Machine-learning estimates, not calculations

{"compound": "BaAg2(121) [Imma]/C(0001) [P63/mmc] stack", "method": "ML-predicted r2SCAN+rVV10", "ideal work of separation (W_sep) [J m⁻²]": 0.52}
{"compound": "Fm-3m TiN(100) on R-3m NaYS2(0001)", "method": "ML-predicted r2SCAN+rVV10", "remark": "this method failed a lab check: work of separation", "ideal work of separation (W_sep) [J m⁻²]": 0.32}
{"compound": "Cmc21 K2Se3(110) on Ibam Ba2ZnAs2(110)", "method": "ML-predicted r2SCAN+rVV10", "ideal work of separation (W_sep) [J m⁻²]": 0.86}
{"compound": "Co(0001) on Pb-terminated PbTiO3(100) (tetragonal perovskite type)", "method": "ML-predicted r2SCAN+rVV10", "remark": "this method failed a lab check: a work of adhesion's change between two substrates", "separation work [J m⁻²]": 0.98}
{"compound": "Fdd2 Y3Ge5(011) on Fm-3m Al(100)", "method": "ML-predicted r2SCAN+rVV10", "ideal work of separation (W_sep) [J m⁻²]": 1.8}
{"compound": "Ti3Se4(10-10) [P63/m]/Sr3SnO(100) [Pm-3m] stack", "method": "ML-predicted r2SCAN+rVV10", "ideal work of separation (W_sep) [J m⁻²]": 1.34}
{"compound": "Pm-3n Nb3Au(100) on Pnma PtGe(001)", "method": "ML-predicted r2SCAN+rVV10", "ideal work of separation (W_sep) [J m⁻²]": 3.69}
{"compound": "TiSi2(010) [Fddd]/Bi2Ru2O7(111) [Fd-3m] stack", "method": "ML-predicted r2SCAN+rVV10", "ideal work of separation (W_sep) [J m⁻²]": 3.17}
{"compound": "Rh(111) on NaTaO3(010) (orthorhombic perovskite type)", "method": "ML-predicted r2SCAN+rVV10", "remark": "this method failed a lab check: a work of adhesion's change between two substrates", "separation work [J m⁻²]": 0.8}
{"compound": "RhSi(100) [P213]/MnF2(100) [P42/mnm] stack", "method": "ML-predicted r2SCAN+rVV10", "remark": "this method failed a lab check: work of separation", "ideal work of separation (W_sep) [J m⁻²]": 0.63}
{"compound": "P-6m2 ZrTe(11-20) on C2/c PrNbO4(22-1)", "method": "ML-predicted r2SCAN+rVV10", "remark": "this method failed a lab check: work of separation", "ideal work of separation (W_sep) [J m⁻²]": 1.23}
{"compound": "Cr2AlC(0001) [P63/mmc]/Sr(10-11) [P63/mmc] stack", "method": "ML-predicted r2SCAN+rVV10", "ideal work of separation (W_sep) [J m⁻²]": 2.14}
{"compound": "F-43m GaSb(110) on P21/c SrBiO3(10-1)", "method": "ML-predicted r2SCAN+rVV10", "ideal work of separation (W_sep) [J m⁻²]": 1.81}
{"compound": "Fe3O4(100) [Fd-3m]/ThS2(100) [Pnma] stack", "method": "ML-predicted r2SCAN+rVV10", "remark": "this method failed a lab check: work of separation", "ideal work of separation (W_sep) [J m⁻²]": 1.14}
{"compound": "Cu(111) [Fm-3m]/ScPt3(110) [Pm-3m] stack", "method": "ML-predicted r2SCAN+rVV10", "ideal work of separation (W_sep) [J m⁻²]": 3.72}
{"compound": "Cu(001) on Si3N4(0001) (β-silicon nitride structure)", "method": "ML-predicted r2SCAN+rVV10", "remark": "this method failed its lab check", "separation work [J m⁻²]": 1.66}
{"compound": "Hf(0001) on ZrC(110) (rock salt type)", "method": "ML-predicted r2SCAN+rVV10", "remark": "this method has passed no lab check, and failed one on pairs that react", "separation work [J m⁻²]": 4.55}
{"compound": "Fm-3m HoAs(100) on F-43m InSb(100)", "method": "ML-predicted r2SCAN+rVV10", "remark": "this method failed a lab check: work of separation", "ideal work of separation (W_sep) [J m⁻²]": 0.73}
{"compound": "Ca(001) on Ta2C(0001) (anti-CdI2 type)", "method": "ML-predicted r2SCAN+rVV10", "remark": "this method has passed no lab check, and failed one on pairs that react", "separation work [J m⁻²]": 2.14}
{"compound": "R-3m GeSb2Te4(0001) on P-3m1 CaI2(0001)", "method": "ML-predicted r2SCAN+rVV10", "ideal work of separation (W_sep) [J m⁻²]": 0.21}
{"compound": "CoAl(100) [Pm-3m]/Cu2CdSnTe4(001) [I-42m] stack", "method": "ML-predicted r2SCAN+rVV10", "remark": "this method failed a lab check: work of separation", "ideal work of separation (W_sep) [J m⁻²]": 3.03}
{"compound": "MoC(10-10) [P-6m2]/BaAgP(10-10) [P63/mmc] stack", "method": "ML-predicted r2SCAN+rVV10", "remark": "this method failed a lab check: work of separation", "ideal work of separation (W_sep) [J m⁻²]": 1.24}
{"compound": "Ni2In3(0001) [P-3m1]/Ag5SbS4(110) [Cmc21] stack", "method": "ML-predicted r2SCAN+rVV10", "remark": "this method failed a lab check: work of separation", "ideal work of separation (W_sep) [J m⁻²]": 1.31}
{"compound": "Ca4P2O(001) [I4/mmm]/HfPdSn(100) [F-43m] stack", "method": "ML-predicted r2SCAN+rVV10", "ideal work of separation (W_sep) [J m⁻²]": 1.9}